# Output of a DFT surrogate (not calculations)

β-BiKP₂Se₆, neutral vacancy on the potassium sublattice, under potassium-rich conditions
functional: ML-r2SCAN+rVV10
formation enthalpy: 4.05 eV